I41/amd YVO4(100) on Fm-3m CaO(100), fit 2 | ML-r²SCAN+rVV10 with HSE06 band edges | valence band step from CaO to YVO4: -2.30 eV
Pnma La2TiO5(001) on Fm-3m BaSe(100) | ML-r²SCAN+rVV10 with HSE06 band edges | valence band step from BaSe to La2TiO5: -1.81 eV